Machine-learning estimates, not calculations

## Pd(110) [Fm-3m]/YGe3(010) [Cmcm]
ML-estimated r2SCAN+rVV10 results
ideal work of separation (W_sep): 4.7 J/m2

## Cu3Au(100) [Pm-3m]/YSi2(001) [I4_1/amd]
ML-estimated r2SCAN+rVV10 results
ideal work of separation (W_sep): 2.92 J/m2

## GeO2(100) [P4_2/mnm]/PtF4(010) [Fdd2]
ML-estimated r2SCAN+rVV10 results
ideal work of separation (W_sep): 0.54 J/m2

## Co2Si(100) [Pnma]/TbHg(110) [Pm-3m]
ML-estimated r2SCAN+rVV10 results
ideal work of separation (W_sep): 3.47 J/m2

## P-6m2 MoC(10-10) on Pm-3m BaSnO3(100)
ML-estimated r2SCAN+rVV10 results
remark: this method failed a lab check: work of separation
ideal work of separation (W_sep): 1.78 J/m2

## Fe(110) [Im-3m]/Mo3Ga(110) [Pm-3n]
ML-estimated r2SCAN+rVV10 results
ideal work of separation (W_sep): 5 J/m2

## Fm-3m Ir2P(111) on R-3m CdCl2(0001)
ML-estimated r2SCAN+rVV10 results
remark: this method failed a lab check: work of separation
ideal work of separation (W_sep): 0.42 J/m2

## MgPd(110) [Pm-3m]/Si(110) [Fd-3m]
ML-estimated r2SCAN+rVV10 results
remark: this method failed a lab check: work of separation
ideal work of separation (W_sep): 2.63 J/m2

## K(110) on Ta3N5(110) (pseudobrookite structure)
ML-estimated r2SCAN+rVV10 results
remark: this method failed its lab check
separation work: 1.02 J/m2

## Hf3Ge2(111) [P4/mbm]/V3Si(110) [Pm-3n]
ML-estimated r2SCAN+rVV10 results
ideal work of separation (W_sep): 4.26 J/m2

## ErMg(100) [Pm-3m]/NdGa2(0001) [P6/mmm]
ML-estimated r2SCAN+rVV10 results
ideal work of separation (W_sep): 2.73 J/m2

## Bi4Se3(0001) [R-3m]/NbSb2(20-1) [C2/m]
ML-estimated r2SCAN+rVV10 results
ideal work of separation (W_sep): 0.54 J/m2

## NaLuS2(10-14) [R-3m]/BaWO4(001) [I4_1/a]
ML-estimated r2SCAN+rVV10 results
ideal work of separation (W_sep): 0.92 J/m2

## IrO2(100) [P4_2/mnm]/Ti2InN(10-10) [P6_3/mmc]
ML-estimated r2SCAN+rVV10 results
ideal work of separation (W_sep): 3.94 J/m2

## Ba2Nb5O9(001) [P4/mmm]/LaPd3(111) [Pm-3m]
ML-estimated r2SCAN+rVV10 results
ideal work of separation (W_sep): 1.49 J/m2

## Rh(100) [Fm-3m]/Nb4O5(100) [P4_2/nmc]
ML-estimated r2SCAN+rVV10 results
ideal work of separation (W_sep): 4.62 J/m2

## P63/mmc Sm(0001) on Imma SiB3(110)
ML-estimated r2SCAN+rVV10 results
remark: this method failed a lab check: work of separation
ideal work of separation (W_sep): 3.32 J/m2

## Cu(110) [Fm-3m]/TaRu(101) [P4/mmm]
ML-estimated r2SCAN+rVV10 results
ideal work of separation (W_sep): 3.94 J/m2

## Cmcm HfGe2(010) on P-43m Cu3VS4(110)
ML-estimated r2SCAN+rVV10 results
remark: this method failed a lab check: work of separation
ideal work of separation (W_sep): 1.23 J/m2

## PtAs2(100) [Pa-3]/VFeSb(100) [F-43m]
ML-estimated r2SCAN+rVV10 results
ideal work of separation (W_sep): 2.89 J/m2

## PtIn2(110) [Fm-3m]/BN(0001) [P6_3/mmc]
ML-estimated r2SCAN+rVV10 results
remark: this method failed a lab check: work of separation
ideal work of separation (W_sep): 0.34 J/m2

## Zr2InN(0001) [P6_3/mmc]/Rh(110) [Fm-3m]
ML-estimated r2SCAN+rVV10 results
ideal work of separation (W_sep): 5.44 J/m2

## TiAl(101) [P4/mmm]/SrCO3(100) [Pnma]
ML-estimated r2SCAN+rVV10 results
remark: this method failed a lab check: work of separation
ideal work of separation (W_sep): 1.12 J/m2

## Ba(110) on a NiSi(111) (MnP type) substrate
ML-estimated r2SCAN+rVV10 results
remark: this method has passed no lab check, and failed one on pairs that react
separation work: 2.11 J/m2

## Tl(0001) on an YF3(010) (β-YF3 type) substrate
ML-estimated r2SCAN+rVV10 results
remark: this method failed a lab check: a work of adhesion's change between two substrates
separation work: 0.31 J/m2

## NdPt2(110) [Fd-3m]/Hf5Te4(110) [I4/m]
ML-estimated r2SCAN+rVV10 results
ideal work of separation (W_sep): 2 J/m2

## R-3 CaSnO3(0001) on R-3 La4Ti3O12(01-12)
ML-estimated r2SCAN+rVV10 results
ideal work of separation (W_sep): 2.02 J/m2

## AgScSe2(10-10) [P-3m1]/WSe2(0001) [P6_3/mmc]
ML-estimated r2SCAN+rVV10 results
ideal work of separation (W_sep): 0.26 J/m2

## Ni5Ge3(100) [C2]/ZrSiO4(100) [I4_1/amd]
ML-estimated r2SCAN+rVV10 results
remark: this method failed a lab check: work of separation
ideal work of separation (W_sep): 1.05 J/m2

## CuAu(101) on ZnO(11−20) (wurtzite structure)
ML-estimated r2SCAN+rVV10 results
remark: this method failed a lab check: a work of adhesion's change between two substrates
separation work: 1.17 J/m2

## NbPd3(101) [I4/mmm]/Co2Si(001) [Pnma]
ML-estimated r2SCAN+rVV10 results
ideal work of separation (W_sep): 5.15 J/m2

## CuZn(110) on a KMgF3(110) (cubic perovskite type) substrate
ML-estimated r2SCAN+rVV10 results
remark: this method failed a lab check: a work of adhesion's change between two substrates
separation work: 0.43 J/m2